# Properties predicted by machine learning for real and hypothetical materials (not calculations)

Task: estimate the ML-r2SCAN meta-GGA result for ZrHf2Co (P-1).
Answer: stiffness coefficient c33 172 GPa

Task: estimate the ML-r2SCAN+rVV10 result for HfGeS4 (P2/m).
Answer: stiffness coefficient c33 25 GPa

Task: estimate the ML-r2SCAN meta-GGA result for Sc₉Ti₃CN₃ (P6̄m2, No. 187).
Answer: stiffness coefficient c33 203 GPa

Task: estimate the ML-r2SCAN meta-GGA result for Y2Ir3Ge5 (Ibam).
Answer: stiffness coefficient c33 227 GPa

Task: estimate the ML-r2SCAN meta-GGA result for the V-Fe-Zn compound VFe₃Zn₄ (Pmmm, No. 47).
Answer: stiffness coefficient c33 183 GPa

Q: What does ML-r2SCAN+U give for SrCo₂Ga(PO₄)₃ (Imma, No. 74)?
A: The stiffness coefficient c33 is 195 GPa.

Task: estimate the ML-r2SCAN meta-GGA result for the La-Au-Cu-Ga compound La₂Au₄CuGa₃ (P4̄m2, No. 115).
Answer: stiffness coefficient c33 130 GPa

Task: estimate the ML-r2SCAN meta-GGA result for lithium lanthanum palladium boride (LiLaPd₆B) (P4₂/mmc, No. 131).
Answer: stiffness coefficient c33 201 GPa